an ML model of the study of a defect (r2SCAN, against HSE06's band edges) gives interstitial O in Cu2GeS3 (Cc) (remark: further charges may be stable) a defect formation energy for a midgap Fermi level, minimized over the allowed atomic chemical potentials of 2.22 eV.